cubic V₉Ni₃W [I4̄3m, cubic] by ML-r²SCAN → phonon-limited resistivity at 300 K 123 μΩ cm
Zr4SiTe5 [C2/m] by ML-r²SCAN → phonon-limited resistivity at 300 K 83 μΩ cm
hexagonal TiPtAl [P6̄2m, hexagonal] by ML-GGA-PBEsol → phonon-limited resistivity at 300 K 102 μΩ cm
tetragonal TiIn₂Ge₂Pt₄ [P4̄2₁m, tetragonal] by ML-r²SCAN → phonon-limited resistivity at 300 K 42 μΩ cm
La4Y9Mg3Pt8 [I4/m] by ML-r²SCAN → phonon-limited resistivity at 300 K 143 μΩ cm
monoclinic Sr₄Ir₂O₉ [P2₁/m, monoclinic] by ML-r²SCAN → phonon-limited resistivity at 300 K 124 μΩ cm
rhombohedral Al₆CuNi₂Ge₃ [R3m, rhombohedral] by ML-r²SCAN → phonon-limited resistivity at 300 K 10 μΩ cm
orthorhombic TaNiGe [Pnma, orthorhombic] by ML-r²SCAN → phonon-limited resistivity at 300 K 57 μΩ cm
cubic Zr₃Zn₃C [Fd3̄m, cubic] by ML-r²SCAN → phonon-limited resistivity at 300 K 190 μΩ cm
hexagonal Y₅Si₃C [P6₃/mcm, hexagonal] by ML-r²SCAN → phonon-limited resistivity at 300 K 213 μΩ cm
orthorhombic Zr₂Ni₂Ga [Immm, orthorhombic] by ML-r²SCAN → phonon-limited resistivity at 300 K 42 μΩ cm
LaFe2 [Fd-3m] by ML-r²SCAN → phonon-limited resistivity at 300 K 62 μΩ cm